compound & symmetry & functional & result \\
\hline
tetragonal MgHfN$_2$ & #141 & ML-r²SCAN, quasi-harmonic to first order & average linear CTE at room temperature (r2SCAN) 8.4 10⁻⁶/K \\
orthorhombic FeCoB$_2$ & #26 & ML-r²SCAN, quasi-harmonic to first order & average linear CTE at room temperature (r2SCAN) 8.5 10⁻⁶/K \\
tetragonal Sc$_2$Cu$_2$Ba & #127 & ML-DFT (r2SCAN) & direction-averaged coefficient of linear thermal expansion (CLTE) at room temperature 15.3 10⁻⁶/K \\
rhombohedral Fe$_4$CoMn$_2$ & #166 & ML-r²SCAN, quasi-harmonic to first order & average linear CTE at room temperature (r2SCAN) 13.0 10⁻⁶/K \\
triclinic GaHfOF$_5$ & #1 & ML-r²SCAN, quasi-harmonic to first order & average linear CTE at room temperature (r2SCAN) 15.4 10⁻⁶/K \\
orthorhombic Li$_2$GeS$_3$ & #44 & ML-r²SCAN, quasi-harmonic to first order & average linear CTE at room temperature (r2SCAN) 14.7 10⁻⁶/K \\
LiBiS2 & P-3m1 & ML-r²SCAN+rVV10, quasi-harmonic to first order & average linear CTE at room temperature (r2SCAN) 26.0 10⁻⁶/K \\
monoclinic Cs$_2$Cu$_3$InF$_{12}$ & #12 & ML-r²SCAN, quasi-harmonic to first order & average linear CTE at room temperature (r2SCAN) 18.3 10⁻⁶/K \\
tetragonal Li$_4$Cu$_8$Sn$_3$Pt & #81 & ML-DFT (r2SCAN) & direction-averaged coefficient of linear thermal expansion (CLTE) at room temperature 20.8 10⁻⁶/K \\
monoclinic Ba$_3$Al$_{10}$ZrO$_{20}$ & #12 & ML-r²SCAN, quasi-harmonic to first order & average linear CTE at room temperature (r2SCAN) 5.1 10⁻⁶/K \\
Ho6SiNi6SbTe3As4 & R-3m & ML-r²SCAN, quasi-harmonic to first order & average linear CTE at room temperature (r2SCAN) 12.1 10⁻⁶/K \\
cubic CoB$_2$ & #225 & ML-r²SCAN, quasi-harmonic to first order & average linear CTE at room temperature (r2SCAN) 7.4 10⁻⁶/K \\
monoclinic BaLa$_4$Si$_3$O$_{13}$ & #5 & ML-r²SCAN, quasi-harmonic to first order & average linear CTE at room temperature (r2SCAN) 9.8 10⁻⁶/K \\
tetragonal SrMgSb$_2$ & #139 & ML-r²SCAN+rVV10 & direction-averaged coefficient of linear thermal expansion (CLTE) at room temperature 16.1 10⁻⁶/K \\
L21 Rh$_2$MnSi & - & ML-r²SCAN, quasi-harmonic to first order & average linear CTE at room temperature (r2SCAN) 9.5 10⁻⁶/K \\
orthorhombic La$_2$RuRh$_4$Sb$_4$ & #69 & ML-r²SCAN, quasi-harmonic to first order & average linear CTE at room temperature (r2SCAN) 10.4 10⁻⁶/K \\
cubic Au$_3$As & #220 & ML-r²SCAN, quasi-harmonic to first order & average linear CTE at room temperature (r2SCAN) 15.6 10⁻⁶/K \\
hexagonal Sc$_2$Mn & #194 & ML-r²SCAN, quasi-harmonic to first order & average linear CTE at room temperature (r2SCAN) 12.6 10⁻⁶/K \\
rhombohedral Sb$_2$Te$_2$S & #166 & ML-r²SCAN+rVV10 & direction-averaged coefficient of linear thermal expansion (CLTE) at room temperature 16.6 10⁻⁶/K \\
Hf13Sc2N6 & Pmm2 & ML-r²SCAN, quasi-harmonic to first order & average linear CTE at room temperature (r2SCAN) 6.4 10⁻⁶/K \\
monoclinic Hf$_6$B$_2$N$_5$ & #12 & ML-r²SCAN, quasi-harmonic to first order & average linear CTE at room temperature (r2SCAN) 6.1 10⁻⁶/K \\
tetragonal Ba$_3$CaZr$_4$O$_{12}$ & #107 & ML-DFT (r2SCAN) & direction-averaged coefficient of linear thermal expansion (CLTE) at room temperature 8.2 10⁻⁶/K \\
PdInSn & Cmce & ML-r²SCAN, quasi-harmonic to first order & average linear CTE at room temperature (r2SCAN) 15.7 10⁻⁶/K \\
orthorhombic Ti$_3$Cu$_2$In$_2$ & #65 & ML-r²SCAN, quasi-harmonic to first order & average linear CTE at room temperature (r2SCAN) 11.9 10⁻⁶/K \\